Estimated by a model fitted to DFT

formula & method & remark & work of separation [J/m²] \\
\hline
BAs(110) (F-43m)/Ca$_3$SiO(100) (Pnma) & surrogate r2SCAN+rVV10 & - & 1.09 \\
Cu(100) (Fm-3m)/Cu$_2$HgGeS$_4$(110) (I-42m) & surrogate r2SCAN+rVV10 & this method failed a lab check: work of separation & 1.82 \\
Tl(0001) on SnO$_2$(100) & surrogate r2SCAN+rVV10 & this method failed a lab check: a work of adhesion's change between two substrates & 0.81 \\
Mo$_5$Si$_3$(101) (I4/mcm)/TeO$_3$(01-12) (R-3c) & surrogate r2SCAN+rVV10 & this method failed a lab check: work of separation & 5.25 \\
TiAl$_3$(001) (I4/mmm)/InAs(100) (F-43m) & surrogate r2SCAN+rVV10 & this method failed a lab check: work of separation & 2.48 \\
YCu$_5$(10-10) (P6/mmm)/Na(100) (Im-3m) & surrogate r2SCAN+rVV10 & - & 1.22 \\
AlSb(111)A (F-43m)/Cs$_2$O(0001) (R-3m) & surrogate r2SCAN+rVV10 & - & 0.35 \\
InP(100) (F-43m)/NaInSe$_2$(10-14) (R-3m) & surrogate r2SCAN+rVV10 & - & 0.77 \\